Estimated by a model fitted to DFT

ML-predicted r2SCAN+rVV10 gives a film of LaPd3 (100) [Pm-3m] on CaS (100) [Fm-3m] (remark: this method failed a lab check: work of separation) a W_sep of 1.43 J m-2.